Read every value below as a machine-learned estimate of what the stated method would give, not as a calculation or measurement. Some random noise has been added.

If you need the film-substrate work of separation (including relaxation, with the impurity remaining on the surface where it is more stable) for Tl (0001) bonded to Mo2C (110) with an amount of H equivalent to 1/3 ML in between (remark: this method has passed no lab check, and failed one on pairs that react), ML-r2SCAN+rVV10 gives 1.8 J/m^2.
The ML-HSE06 data give the binding energy (neutral defects, positive means attraction) for interstitial Co complexed with Sb incorporated on the Si sublattice in zinc-blende SiGe (F4̄3m, no. 216, an ordered alloy) as about 0.6 eV.
The segregation energy that ML-r²SCAN assigns to the B-on-Si substitution at the YRh2/Si (100) interface (remark: an idealized interface) is about -0.9 eV.
If ML-r²SCAN is used for substitutional Be at the junction of Hf5Ge3 (Mn5Si3 type) and Si (111) (remark: an idealized interface), the resulting energy of segregation (dopant at the optimal interface site minus dopant in the semiconductor) is -1.68 eV.
The attachment energy (one extra neutral interstitial joining a neutral cluster, positive if bound) obtained with ML-HSE06 for the complex formed when the Mn interstitial joins the dopant-decorated vacancy PV in diamond-cubic Ge is about 3.70 eV.
For the interface segregation energy for Na at an interstitial site at the plane of contact between Lu and Si (111) (remark: an idealized interface), the ML-r²SCAN value is about -0.8 eV.
The ML-r²SCAN data give the interfacial segregation energy for a substitutional Sb atom at the junction of a-Ti0.8Si0.2O2 and SiGe (100) (remark: an idealized interface; a learned potential made the glass) as about -0.1 eV.
What does ML-r²SCAN give for the interfacial segregation energy of the Co interstitial placed at the a-ErLaO3-on-Si (100) interface (remark: an idealized interface; a learned potential made the glass)? -0.6 eV.
If ML-HSE06 is used for a vacancy decorated with one As and three P on adjacent substitutional sites in Si (remark: all defects neutral), the resulting total cluster binding energy is 6.7 eV.
Method: ML-HSE06; property: total vacancy-dopant binding energy; structure: a vacancy whose nearest neighbours include one Bi and three Se in Ge (remark: all defects neutral); value: 7.7 eV.
The predicted work of separation after relaxation for the Pd (111)/ZnWO4 (010) stack with 11.0 atoms/nm² of O between the layers (remark: this method failed a lab check: a work of adhesion's change between two substrates), using ML-r2SCAN+rVV10, is 0.5 J/m^2.
The ML-r²SCAN number for the segregation energy per dopant atom of an extra Ta atom between lattice sites at the interface between CaGe (CrB type) and Si (110) (remark: an idealized interface) is -1.5 eV.
If ML-HSE06 is used for W at an interstitial site bound to the Al2V cluster in Si (remark: all defects neutral), the resulting interstitial trapping energy is about 2.7 eV.
The ML-r²SCAN number for the work of adhesion (energy per area to part the interface into relaxed surfaces, leaving the impurity where the energy is lower) of a layer of Ag (111) on a substrate of α-cristobalite-structured SiO2 (111) with Ti at an areal density of 14.3 nm^-2 sandwiched between them (remark: not checked against measurements) is 2.5 J/m^2.
The predicted binding energy Eb (neutral pair from neutral constituents, positive if bound) for the tantalum–ruthenium complex (Ta(i)–Ru(Ge)) in α-Ge, using ML-HSE06, is 2.3 eV.
The ML-r²SCAN work of separation for the interface between Ir (001) and Ta3N5 (011) containing 1.3e15 atoms/cm² of F (remark: not checked against measurements) is 1.7 J/m^2.
The interfacial segregation energy (energy at the preferred interface site, taking the semiconductor interior as zero) obtained with ML-r²SCAN for one B atom in an interstitial position at the interface of Si (110) with an overlayer of CaSi (remark: an idealized interface) is -1.0 eV.
